A fitted model's guesses for materials that may not exist:

AcSiBO5 (P3121), neutral O vacancy, O-rich | ML-r²SCAN+U | formation energy 6.1 eV
Ti6Pb3RbO19 (R3), v_Rb^{0} center, Rb-rich conditions | ML-DFT-r2SCAN | formation energy 5.0 eV
CsTaTiBi6O14 (Cm), neutral O vacancy, O-rich | ML-DFT-r2SCAN | formation energy 3.3 eV
AgPSe (Pnma), v_Ag^{0} center, Ag-rich conditions | ML-DFT-r2SCAN | formation energy 0.1 eV
AuPd2Rh (P4/mmm), v_Pd^{0} center, Pd-rich conditions | ML-DFT-r2SCAN | formation energy 1.1 eV
TiSb3F20 (C2), v_Ti^{0} center, Ti-rich conditions | ML-r²SCAN+rVV10 | formation energy 16.5 eV
Ga6Fe6Hf (Immm), v_Hf^{0} center, Hf-rich conditions | ML-DFT-r2SCAN | formation energy 3.1 eV
ScZnO2 (P2/m), v_Zn^{0} center, Zn-rich conditions | ML-DFT-r2SCAN | formation energy 0.7 eV
La2AlSe (Cmcm), neutral La vacancy, La-rich | ML-DFT-r2SCAN | formation energy 2.4 eV
Pt2Ba (P4_132), v_Pt^{0} center, Pt-rich conditions | ML-DFT-r2SCAN | formation energy 1.5 eV
Hf2O9P2 (C2/m), v_O^{0} center, O-rich conditions | ML-DFT-r2SCAN | formation energy 4.7 eV
In3Ag3MoSe2S6 (Cm), neutral Ag vacancy, Ag-rich | ML-DFT-r2SCAN | formation energy 0.5 eV
Ti13Ta4O4N15 (P-3m1), neutral O vacancy, O-rich | ML-DFT-r2SCAN | formation energy 4.5 eV
Fe3Mo2N6 (I4/mmm), neutral N vacancy, N-rich | ML-DFT-r2SCAN | formation energy 0.4 eV
LuIn4S4Se (R3m), neutral Se vacancy, Se-rich | ML-DFT-r2SCAN | formation energy 2.3 eV
Al4NiCo2Zn (R-3m), v_Zn^{0} center, Zn-rich conditions | ML-DFT-r2SCAN | formation energy 0.0 eV
Cu2Sc2O5 (Pnma), v_Sc^{0} center, Sc-rich conditions | ML-DFT-r2SCAN | formation energy 11.6 eV
BiLiSe2 (Cm), v_Se^{0} center, Se-rich conditions | ML-DFT-r2SCAN | formation energy 1.8 eV
Nb5N2 (P2_1), v_Nb^{0} center, Nb-rich conditions | ML-DFT-r2SCAN | formation energy 2.7 eV
MgS (F-43m), v_Mg^{0} center, Mg-rich conditions | ML-r²SCAN+rVV10 | formation energy 6.7 eV
Li4Lu2O5 (Cmmm), neutral O vacancy, O-rich | ML-DFT-r2SCAN | formation energy 6.9 eV
KLu2CuS4 (Cmcm), neutral Lu vacancy, Lu-rich | ML-DFT-r2SCAN | formation energy 7.5 eV
Zn3Ta (Pm-3m), v_Ta^{0} center, Ta-rich conditions | ML-DFT-r2SCAN | formation energy 2.4 eV
YBaO3 (Pbcm), neutral Y vacancy, Y-rich | ML-DFT-r2SCAN | formation energy 12.7 eV